# ML estimates for materials that may not exist

When O9Sb2Sr4 (space group P21/c, monoclinic) is calculated with ML-r2SCAN, the ε∞ (r2SCAN) is 3.5.

When CaSeO3 (space group Pnma) is calculated with ML-r2SCAN, the ε∞ (r2SCAN) is 3.3.

When Ba2MnSeO6 (space group P-3m1) is calculated with ML-HSE06, the optical dielectric constant is 3.8.

We ran ML-r²SCAN and r²SCAN+rVV10 on CdCl3Cs (space group Pnma, orthorhombic) and found that its optical dielectric constant is 3.1.

When CaO7SrTa2 (space group P1, triclinic) is calculated with ML-HSE06, the optical dielectric constant is 4.0.

When Na2ScSe2 (space group Cmc21, orthorhombic) is calculated with ML-r2SCAN, the ε∞ (r2SCAN) is 5.7.

When Ca2O4Si (space group Pnma, orthorhombic) is calculated with ML-r²SCAN0, the optical dielectric constant is 2.6.

We ran ML-r2SCAN on GaMgNiO12Sr3Ta2 (space group P21/c, monoclinic) and found that its ε∞ (r2SCAN) is 5.6.

When ClHMg (space group P4/nmm, tetragonal) is calculated with ML-r2SCAN, the optical dielectric constant is 3.2.

We ran ML-r²SCANh on Bi2CdHLiO8Si (space group C2/c, monoclinic) and found that its optical dielectric constant is 4.0.

We ran ML-r²SCAN and HSE06 on As2Au3F14O7Sc3Ti4 (space group P-1, triclinic) and found that its optical dielectric constant is 3.7.

When C8H12ClNO6 (space group P-1, triclinic) is calculated with ML-r2SCAN, the ε∞ (r2SCAN) is 2.6.

When O12Rb3Sb3Y2 (space group C2/c, monoclinic) is calculated with ML-r2SCAN, the ε∞ (r2SCAN) is 3.4.

We ran ML-r2SCAN on BaGa2GeTe5 (space group P-6c2) and found that its optical dielectric constant is 10.

When Sc4W2Se3S7 (space group I-42d) is calculated with ML-r2SCAN, the optical dielectric constant is 9.

When Al2Cd2S5 (space group R3m, rhombohedral) is calculated with ML-r²SCAN and r²SCAN+rVV10, the optical dielectric constant is 5.3.

We ran ML-r2SCAN on B4Ti3O12 (space group I-43d) and found that its optical dielectric constant is 2.7.

We ran ML-r2SCAN on Zr3SiO8 (space group I-42m) and found that its optical dielectric constant is 4.6.

We ran ML-r2SCAN on O6STe (space group P21/c, monoclinic) and found that its optical dielectric constant is 3.8.

We ran ML-r2SCAN on Ag11GeLi3Mg3S12 (space group P3m1, trigonal) and found that its optical dielectric constant is 6.4.

When Ca2NiTa2O8 (space group C2/c) is calculated with ML-HSE06, the optical dielectric constant is 3.9.

We ran ML-r2SCAN on Al6Na8O25Si6 (space group R3, rhombohedral) and found that its ε∞ (r2SCAN) is 2.2.

We ran ML-HSE06 on Sr3Be3Mo2As2O8 (space group P-1) and found that its optical dielectric constant is 5.6.

When CsNbO13Ti3Zr2 (space group P-1, triclinic) is calculated with ML-r²SCANh, the optical dielectric constant is 3.7.